Estimated by a model fitted to DFT

Cu₃Au(110) deposited on HfRu(110) / ML-r2SCAN+rVV10 / ideal work of separation 3.75 J/m2
TiAl(101) on In2O3(110) (bixbyite structure) / ML-r2SCAN+rVV10 (remark: this method failed a lab check: a work of adhesion's change between two substrates) / ideal work of separation 2.96 J/m2
K(110) on top of Ti-terminated Ti₂GaC(0001) (211 MAX structure) / ML-r2SCAN+rVV10 (remark: this method has passed no lab check, and failed one on pairs that react) / ideal work of separation 0.89 J/m2
TiN(001) on top of TiAl-terminated Ti₃AlN(001) (antiperovskite structure) / ML-r2SCAN+rVV10 (remark: this method has passed no lab check, and failed one on pairs that react) / ideal work of separation 2.12 J/m2
Zr₃Te(100) deposited on HgF₂(100) / ML-r2SCAN+rVV10 (remark: this method failed a lab check: work of separation) / ideal work of separation 4.93 J/m2
ThSe(100) deposited on KAs(001) / ML-r2SCAN+rVV10 (remark: this method failed a lab check: work of separation) / ideal work of separation 0.26 J/m2
Ir(111) on NiGe(011) (MnP structure) / ML-r2SCAN+rVV10 (remark: this method has passed no lab check, and failed one on pairs that react) / ideal work of separation 3.11 J/m2
Ni₃P(110) deposited on TiB₂(101̄2) / ML-r2SCAN+rVV10 / ideal work of separation 3.67 J/m2
I4/mcm CuAl2(110) on I4/mcm Ta5Si3(110) / ML-r2SCAN+rVV10 / ideal work of separation 3.74 J/m2
P-3m1 TiSe2(0001) on I4/mcm Mo5Si3(101) / ML-r2SCAN+rVV10 / ideal work of separation 1.77 J/m2
trigonal Si₃N₄(101̄0) deposited on orthorhombic CaSnO₃(100) / ML-r2SCAN+rVV10 / ideal work of separation 4.09 J/m2
Sr₂Nb₂O₇(010) deposited on CuGaS₂(110) / ML-r2SCAN+rVV10 / ideal work of separation 0.33 J/m2
Fm-3m Cu(111) on P-3m1 Hf2N2S(0001) / ML-r2SCAN+rVV10 (remark: this method failed a lab check: work of separation) / ideal work of separation 1.74 J/m2
Fm-3m Co2MnAl(110) on P21/m ZrTe3(001) / ML-r2SCAN+rVV10 / ideal work of separation 1.76 J/m2
ZrTe₃(001) deposited on V₂AlC(0001) / ML-r2SCAN+rVV10 / ideal work of separation 2.14 J/m2
CuAu(101) deposited on MoP(101̄0) / ML-r2SCAN+rVV10 / ideal work of separation 2.35 J/m2